Calculated results with some random noise added

Compound & Space group & Case & Functional & Remark & Result \\
\hline
diamond-cubic germanium & - & B$_{Ge}$-Li$_{i}$ pair & approximate hybrid DFT (HSE06) & - & binding energy (positive if they attract) (between neutral defects) 1.37 eV \\
polar orthorhombic hafnium dioxide & #29 & Y$_{Hf}$-V$_{O}$ pair & approximate hybrid DFT (HSE06) & - & binding energy (positive if they attract) (Y_Hf(-1) + v_O(0) → Y_Hf–v_O(-1)) -0.07 eV \\
C-type yttrium(III) oxide & - & Ge$_{Y}$-Si$_{Y}$ pair & approximate hybrid DFT (HSE06) & - & transition level below conduction band (0/-2) 0.87 eV \\
diamond cubic Si & Fd-3m & B on Si's site next to interstitial C & approximate hybrid DFT (HSE06) & - & binding energy (positive if they attract) (Fermi level at the valence band's top) 1.92 eV \\
Si$_{3}$N$_{4}$ (trisilicon tetranitride) & #176 & He interstitial migration, β-phase, q = 0 & approximate hybrid DFT (HSE06) & - & migration barrier (along [0 0 1]) 0.09 eV \\
ordered Hf$_{0.5}$Zr$_{0.5}$O$_{2}$ & #7 & Ta$_{Hf}$-V$_{Hf}$ pair, an ordered alloy & approximate hybrid DFT (HSE06) & Ta_Hf–v_Hf(-4) may not be converged; Ta_Hf–v_Hf(-5) may not be converged & transition level below conduction band (-4/-5) 0.1 eV \\
3C-carborundum & #216 & Al$_{Si}$-C$_{Si}$ pair & approximate hybrid DFT (HSE06) & Al_Si(0) may not be converged & binding energy (positive if they attract) (between neutral defects) 0.62 eV \\
monoclinic ZrO2 & P21/c & Nb on Zr's site next to a vacancy of Zr & approximate hybrid DFT (HSE06) & v_Zr can rearrange into a lower defect & binding energy (positive if they attract) (Nb_Zr(+1) + v_Zr(-4) → Nb_Zr–v_Zr(-3)) 0.91 eV \\
GeO$_{2}$ (germanium oxide) & #152 & Ag interstitial migration, α-quartz, q = +1 & approximate DFT (r2SCAN) & - & migration barrier (along [0 0 1]) 0.59 eV \\
alpha-quartz silicon(IV) oxide & - & Hf$_{Si}$-Na$_{i}$ pair & approximate hybrid DFT (HSE06) & - & binding energy (positive if they attract) (Hf_Si(0) + Na_i(+1) → Hf_Si–Na_i(+1)) 0.07 eV \\